Estimates, from a fitted model

ML-estimated bandgap [eV]:
Cs5FeO3.76F0.24 2.06
Zr0.6Te0.4F4 5.87
La5ErO9 5.26
CuAlS0.9Se1.1 2.99
monoclinic Mn0.92Cd0.08BiSe2I (space group C2/m) 1.21
Ge0.04Sn0.96S2 2.21
K2MgNb2S11 1.92
SnBi3As0.01Sb0.99Te7 0.21